Estimates from a network trained on simulations for known or invented materials (not calculations)

HCBrF8 (F-43m, No. 216) was studied in ML-r2SCAN+rVV10, where its formation energy from the elements equals -1.5 eV atom⁻¹.
Hf6AgAsS (R-3m, No. 166) was studied in ML-r2SCAN, where its formation energy from the elements equals -0.6 eV atom⁻¹.